Surrogate-model predictions

Compound & Case & Method & Remark & Result \\
\hline
bixbyite In2O3 & fluorine replacing an oxygen atom paired with a C_i interstitial & estimated HSE06 & shallow levels aren't counted & +3/+1 thermodynamic level (from VBM) 1.98 eV \\
bixbyite Y2O3 & complex of the Sc-on-Y substitution and a single Zr atom replacing Y at nearest-neighbour separation & ML-estimated HSE06 & shallow levels aren't counted & location of ε(+2/+1) above the valence band edge 0.35 eV \\